# Surrogate-model predictions for known or invented materials (not first-principles results)

According to ML-r²SCAN+U, FrCrMo2O8 (P-3m1) has an effective hole mass of 5.3 m0.
According to ML-r2SCAN meta-GGA, triclinic Pt₂Hf₂Li₇NaO₁₂ (P1̄) has an effective hole mass of 3.3 m0.
According to ML-r2SCAN meta-GGA, cubic GaPtTa (F4̄3m) has an effective hole mass of 0.69 m0.
According to ML-r²SCAN+U, VBrF2 (I41/amd) has an effective hole mass of 4.5 m0.
At the ML-r2SCAN meta-GGA level, RaCa2CdBr8 (Pmmm) shows an effective hole mass of 2.25 m0.
According to ML-r²SCAN+rVV10, CsPbPS4 (P212121) has an effective hole mass of 3.4 m0.
According to ML-r²SCAN+rVV10, triclinic C₈H₃BrOS₂ (P1) has an effective hole mass of 4.7 m0.
At the ML-r2SCAN meta-GGA level, rhombohedral NbScBa₂S₆ (R3̄m) shows an effective hole mass of 0.73 m0.
At the ML-r²SCAN+rVV10 level, monoclinic Cd₃K₄Cl₁₀ (P2₁) shows an effective hole mass of 3.8 m0.
According to ML-r2SCAN meta-GGA, tetragonal Sn₂Cu₁₀Sb₄S₁₃ (I4̄2m) has an effective hole mass of 1.36 m0.
At the ML-r²SCAN+rVV10 level, Sr2Bi2O5 (P-3) shows an effective hole mass of 2.64 m0.
According to ML-r²SCAN+rVV10, rhombohedral Sn₃SrTe₄ (R3̄m) has an effective hole mass of 0.150 m0.